Estimates for ideal, clean interfaces

Within ML-estimated r2SCAN+rVV10, P-3m1 Ni2In3(01-11) on Fm-3m Co2FeAl(100) is found to have a work of separation of 2.8 J m⁻².

Pm-3n V3Si(100) on F-43m ScAuSn(110) was studied in ML-estimated r2SCAN+rVV10 (remark: this method failed a lab check: work of separation), where its work of separation equals 2.9 J m⁻².